Read every value below as a machine-learned estimate of what the stated method would give, not as a calculation or measurement. Some random noise has been added.

What does ML-r2SCAN give for the interfacial segregation energy of W at an interstitial site at the Si(110) face beneath a layer of Sc3In (remark: an idealized interface)? -1.7 eV.
ML-r2SCAN predicts the relaxed interfacial work of separation for the Cu(001)/Al-ended V2AlC(0001) (211 MAX structure) interface after the addition of an amount of Cr equivalent to 0.44 ML (remark: not checked against measurements) to be 2.2 J/m².
Based on ML-r2SCAN, the segregation energy (best interface site versus semiconductor bulk, negative values favour pile-up) for the PdSi (MnP type)/Si(110) heterointerface hosting P on a host lattice site (remark: an idealized interface) is estimated at -0.58 eV.
The separation energy per unit area (after relaxation, impurity kept on the side that minimizes the energy) for the Pt(111)/Al2O3(0001) (corundum structure) interface after the addition of 1/2 ML of F (remark: not checked against measurements), according to ML-r2SCAN, is about 1.74 J/m2.
With ML-HSE06, the overall cluster binding energy (all species neutral, positive when more stable than the fully separated parts) for a complex of one vacancy and one Al and one N on adjoining lattice sites in silicon is 3.8 eV.
For a system consisting of the nearest-neighbour configuration of the Na-on-Ge substitution and the Pd_Ge substitutional defect in Ge, the ML-HSE06 binding energy (energy released when two neutral defects form a neutral pair) is 1.9 eV.
Next is a single N atom replacing Te as a nearest neighbour of one F atom in an interstitial position in CdTe (F-43m), where ML-HSE06 puts the pair binding energy (neutral charge states, negative if unbound) at about 0.9 eV.
With ML-HSE06, the complex binding energy (sum of the two neutral formation energies minus that of the neutral pair) for interstitial Sc as a nearest neighbour of the C interstitial in SnO2 (P42/mnm) is 1.57 eV.
The short answer is that the ML-HSE06 pair binding energy for the Fe_i defect as a nearest neighbour of As on the Ge sublattice in SiGe (F-43m) (remark: all defects neutral) is 0.3 eV.
The ML-HSE06 prediction for the complex binding energy (sum of the two neutral formation energies minus that of the neutral pair) of Se substituting for O and a single C atom replacing Sn on neighbouring sites in rutile SnO2 is 2.2 eV.
System: one Nb atom in an interstitial position paired with Cr at an interstitial site at nearest-neighbour distance in diamond (remark: all defects neutral); functional: ML-HSE06; binding energy: 4.7 eV.
The ML-HSE06 result for the pair stabilization energy (energy saved by combining two neutral defects into a neutral complex) of diamond containing substitutional W and interstitial Cr as nearest neighbours is about 4.62 eV.
When interstitial B in the interfacial region of EuSi2/Ge(110) (remark: an idealized interface) is treated with ML-r2SCAN, the best-site segregation energy (interface minus semiconductor interior) is -3.2 eV.
For the 1NN complex of substitutional Zn with the Hf interstitial in Ge (Fd-3m), the ML-HSE06 defect binding energy (pair and separate parts all uncharged, positive means bound) is 2.00 eV.
For Mo at an interstitial site paired with C at a site normally held by O at nearest-neighbour distance in SrTiO3 (I4/mcm), we find the ML-HSE06 pair dissociation energy (energy needed to split the neutral pair into isolated neutral defects) to be about 4.5 eV.
